an ML model of a dielectric-dependent hybrid with spin–orbit coupling gives the β-In0.5Al1.5O3–β-Ga0.75Al1.25O3 heterointerface, pseudomorphic on β-Al1.25In0.25Ga0.5O3(001) (remark: this method failed a lab check) an E_v(β-Al1.5In0.5O3) - E_v(β-Al1.25Ga0.75O3) of 0.01 eV.